A fitted model's guesses for materials that may not exist (not simulated directly).

Cr13 Ta3 Ti3 Zn6 (space group No. 174) by ML-r2SCAN meta-GGA => lowest plasmon frequency 17 eV
Al6Pd2SO (space group P4/mmm) by ML-r2SCAN meta-GGA => lowest plasmon frequency 15 eV
Ga2 Ir5 Ti1 (space group No. 139) by ML-r2SCAN meta-GGA => lowest plasmon frequency 20 eV
Ga2 Ni1 Pd2 (space group No. 127) by ML-r2SCAN meta-GGA => lowest plasmon frequency 15 eV
Al1 Fe1 Pd1 Ru1 (space group No. 216) by ML-r2SCAN meta-GGA => lowest plasmon frequency 18 eV
Ca2 Co1 Ge3 (space group No. 69) by ML-r2SCAN meta-GGA => lowest plasmon frequency 14 eV
Ba4In2O (space group I4/mmm) by ML-r2SCAN meta-GGA => lowest plasmon frequency 8 eV
Ba2 Bi1 Pd4 Sb3 (space group No. 115) by ML-r2SCAN+rVV10 => lowest plasmon frequency 12 eV